Estimates, from a fitted model

Columns: ML-estimated linear thermal expansivity [10⁻⁶/K]; ML-estimated highest Raman-active frequency [wavenumbers]; ML-estimated Debye temperature [kelvin]; ML-estimated incompressibility [GPa]; ML-estimated shear modulus μ [gigapascals]
RbYb(WO$_{4}$)$_{2}$ is 10, 944, 336, 100, 50
TlH2C3Cl (space group P-1) is 26, 3187, 168, 14, 6.8
intermetallic CuCoNiCr is 13, 288, 416, 160, 71
intermetallic Ti$_{0.37}$Zr$_{0.63}$ is 7.3, 195, 281, 90, 34.7
terbium silver tin selenide Tb$_{2}$Ag$_{2}$SnSe$_{6}$ is 12, 220, 201, 54, 23.0
vanadium thallium zinc oxide VTlZnO$_{3}$ is 10, 710, 283, 77, 32.9
Sr$_{6}$Tb$_{3}$Zr$_{2}$Nb$_{3}$O$_{22}$ is 8, 812, 455, 130, 74
titanium zirconium arsenide TiZrAs$_{7}$ is 12, 290, 366, 100, 62
IrC$_{3}$O$_{3}$ is 16, 2166, 220, 19, 11.3
K(FeSe)$_{2}$ (space group I4/mmm, tetragonal) is 26, 275, 205, 35, 17.9
intermetallic Ru$_{0.7}$Rh$_{0.3}$ is 7.2, 253, 513, 290, 161
intermetallic VPt$_{5}$ (space group Cmmm, orthorhombic) is 10, 205, 278, 260, 94
neodymium tantalum sulfide NdTaS$_{4}$ is 11, 404, 268, 77, 31.8
strontium copper telluride SrCu$_{2}$Te$_{2}$ is 17, 170, 187, 49, 17.3
Mg$_{0.68}$Ca$_{0.32}$H$_{2}$O$_{2}$ is 14, 4029, 516, 38, 29.5
Zr5Ga3 is 10, 265, 337, 110, 63